Predictions of a model fitted to DFT for real and hypothetical materials.

[ML-DFT (r2SCAN)] ScVP2 (P63/mmc, #194), neutral missing P atom (Va_P), μ_P at the P-rich limit: E_form = 3.24 eV
[ML-DFT (r2SCAN)] Na2Zr3Mg (R-3m, #166), neutral missing Zr atom (v_Zr), μ_Zr at the Zr-rich limit: E_form = 1.58 eV
[ML-DFT (r2SCAN)] Rh4InAl3 (Pmmm, #47), neutral missing Al atom (v_Al), μ_Al at the Al-rich limit: E_form = 2.34 eV
[ML-DFT (r2SCAN)] CaB (Pnma, #62), neutral missing Ca atom (v_Ca), μ_Ca at the Ca-rich limit: E_form = 1.91 eV
[ML-DFT (r2SCAN)] Ge7Si3O14 (P21, #4), neutral missing O atom (v_O), μ_O at the O-rich limit: E_form = 4.16 eV
[ML-r2SCAN+U] iron sesquioxide (Fe2O3) (Pnma, #62), neutral missing Fe atom (v_Fe), μ_Fe at the Fe-rich limit: E_form = 5.97 eV
[ML-DFT (r2SCAN)] Mn2Fe5Ga (P4/mmm, #123), neutral missing Fe atom (v_Fe), μ_Fe at the Fe-rich limit: E_form = 1.46 eV
[ML-DFT (r2SCAN)] Hf2SiO6 (C2/c), neutral O vacancy, O-rich: E_form = 6.08 eV
[ML-r2SCAN+rVV10] CaHf4Se8 (R-3m, #166), neutral missing Se atom (v_Se), μ_Se at the Se-rich limit: E_form = 4.16 eV
[ML-r2SCAN+rVV10] AgSbTe (C2/m, #12), neutral missing Te atom (v_Te), μ_Te at the Te-rich limit: E_form = 1.17 eV
[ML-r2SCAN+rVV10] O16H12Ag2N8 (P-1, #2), neutral missing H atom (v_H), μ_H at the H-rich limit: E_form = 1.77 eV
[ML-DFT (r2SCAN)] Fe3CoTc6Ni3Ir4 (P2/c, #13), neutral missing Co atom (v_Co), μ_Co at the Co-rich limit: E_form = 1.96 eV
[ML-DFT (r2SCAN)] Y3Rh4Nb4C3 (I4/mmm, #139), neutral missing Rh atom (v_Rh), μ_Rh at the Rh-rich limit: E_form = 1.97 eV
[ML-r2SCAN+rVV10] Ca2TiSe4 (Pnma, #62), neutral missing Ca atom (v_Ca), μ_Ca at the Ca-rich limit: E_form = 7.09 eV
[ML-DFT (r2SCAN)] La2SiTe (R-3m, #166), neutral missing Te atom (v_Te), μ_Te at the Te-rich limit: E_form = 4.05 eV
[ML-r2SCAN+rVV10] SbBSeS3 (P-1), neutral S vacancy, S-rich: E_form = 1.13 eV
[ML-r2SCAN+rVV10] Na5WSbSe8 (I-4m2, #119), neutral missing Na atom (v_Na), μ_Na at the Na-rich limit: E_form = 3.01 eV
[ML-DFT (r2SCAN)] Rh23C6 (Fm-3m), neutral Rh vacancy, Rh-rich: E_form = 0.74 eV
[ML-DFT (r2SCAN)] MgRh3Be (Pm-3m, #221), neutral missing Mg atom (v_Mg), μ_Mg at the Mg-rich limit: E_form = 3.34 eV
[ML-r2SCAN+U] Li2MgMnLa2O6 (Fddd, #70), neutral missing O atom (v_O), μ_O at the O-rich limit: E_form = 6.29 eV
[ML-DFT (r2SCAN)] Ni2RhPt3 (Cmmm, #65), neutral missing Ni atom (v_Ni), μ_Ni at the Ni-rich limit: E_form = 1.17 eV
[ML-DFT (r2SCAN)] ZrTaC2 (P63/mmc), neutral C vacancy, C-rich: E_form = 0.74 eV
[ML-DFT (r2SCAN)] YTa3N6 (Pmc21, #26), neutral missing N atom (v_N), μ_N at the N-rich limit: E_form = 1.01 eV
[ML-DFT (r2SCAN)] NaCu2AlO4 (R-3m), neutral O vacancy, O-rich: E_form = 3.23 eV